# Properties predicted by machine learning for possibly hypothetical materials

## La$_{2}$Mg$_{4}$PtPd (space group Amm2, no. 38)
ML-r2SCAN results
product of resistivity and mean free path: 22 ×10⁻¹⁶ Ω m²